# A fitted model's guesses for real and hypothetical materials (not calculations)

With ML-DFT (r2SCAN), we obtain for ZnIn2Ga6 (P2/m) a spin-orbit-corrected cohesive energy E_coh of 2.4 eV atom⁻¹.
Calculations on monoclinic YbCuGeIr₃Rh (P2, monoclinic) with ML-DFT (r2SCAN) yield a spin-orbit-corrected cohesive energy E_coh of 5.3 eV atom⁻¹.
Calculations on triclinic LaSn₃GeRu₃Rh₃ (P1, triclinic) with ML-DFT (r2SCAN) yield a spin-orbit-corrected cohesive energy E_coh of 5.1 eV atom⁻¹.
With ML-r²SCAN+rVV10, we obtain for CsGaAsH (P3m1) a spin-orbit-corrected cohesive energy E_coh of 2.8 eV atom⁻¹.
With ML-DFT (r2SCAN), we obtain for Ta3Mn2In (C2/m) a spin-orbit-corrected cohesive energy E_coh of 5.2 eV atom⁻¹.
With ML-DFT (r2SCAN), we obtain for tetragonal CaNi₄Sn₆ (I4̄2m, tetragonal) a spin-orbit-corrected cohesive energy E_coh of 3.7 eV atom⁻¹.
Calculations on monoclinic Ba₇Ta₂Ga₄Ru₂O₂₃ (P2₁/c, monoclinic) with ML-DFT (r2SCAN) yield a spin-orbit-corrected cohesive energy E_coh of 5.7 eV atom⁻¹.
With ML-DFT (r2SCAN), we obtain for monoclinic AgS₂O₆F₂ (silver(II) fluorosulfate) (P2₁/c, monoclinic) a spin-orbit-corrected cohesive energy E_coh of 3.9 eV atom⁻¹.
Calculations on trigonal Ti₃Ni₄Ga₂ (P3̄m1, trigonal) with ML-DFT (r2SCAN) yield a spin-orbit-corrected cohesive energy E_coh of 4.7 eV atom⁻¹.
Calculations on Ag12AsSn3 (P4/mmm) with ML-DFT (r2SCAN) yield a spin-orbit-corrected cohesive energy E_coh of 2.8 eV atom⁻¹.
Calculations on NiIn3 (Pmmn) with ML-DFT (r2SCAN) yield a spin-orbit-corrected cohesive energy E_coh of 2.9 eV atom⁻¹.
Calculations on trigonal CrNi₅As₇Ir₈Rh (P3̄m1, trigonal) with ML-DFT (r2SCAN) yield a spin-orbit-corrected cohesive energy E_coh of 4.9 eV atom⁻¹.